formula & theory & remark & density ρ [g/cm³] \\
\hline
aluminum magnesium silicon oxide glass (Al$_{0.52}$Mg$_{0.43}$Si$_{0.05}$O$_{1.31}$) & ML-r²SCAN+rVV10 & a learned potential made the glass & 3.0 \\